ML-r²SCAN+rVV10 gives the (103) surface plane of Sc2InAu6 in I4/mmm a surface energy σ of 1.4 J/m^2.

ML-r2SCAN gives the interface between Ir and ZnO(000-1) an interfacial energy of 2.4 J/m^2.

ML-r2SCAN predicts that a neutral missing O atom (VO) in C9H7CrO3 in P-1 (O-rich chemical potentials) has an E_form of 4.2 eV.

ML-r2SCAN predicts that YPd4In2Ga in R-3m has a rigidity modulus of 29 GPa.

ML-r²SCAN+rVV10 with HSE06 band edges gives TiS3 monolayer contacted by Co(0001) (remark: this method failed a lab check) a Schottky barrier Φn of 0.1 eV.

ML-r²SCAN+rVV10 predicts that the Zn(0001)/WC-ended W2C(110) interface (remark: this method failed a lab check) has an interfacial work of separation of 2.7 J/m^2.

ML-HSE06 predicts that substitutional Al on the Zn site (AlZn) in PbZnSO3F2 in P63/m (remark: further charges may be stable) has a donor level (0/1+) above Ev of 4.8 eV.

ML-r2SCAN predicts that Zr16CrFe9Te3 in P4/mmm has a formation energy per atom of -0.2 eV/atom.

ML-r²SCAN+rVV10 predicts that non-crystalline LaSiAlOxNy (La:Si:Al = 50:27:23, O:N = 86:14) (remark: a learned potential made the glass) has an energy of formation from the elements of -3.2 eV/atom.

ML-r²SCAN with HSE06 band edges gives a missing S atom (VS) in LiBi3SiS7 in P63 (at the allowed chemical potentials that minimize its formation energy) (remark: further charges may be stable) a ΔHf (EF = E_VBM + Eg/2) of 0.5 eV.

ML-HSE06 on a learned potential's paths gives Sr migration by the vacancy mechanism in SrMoO4 in I41/a (charge: 2, path: the easiest) a barrier height for migration of 1.8 eV.

ML-r2SCAN gives ZrY5 in Cm an ωp of 1.9 eV.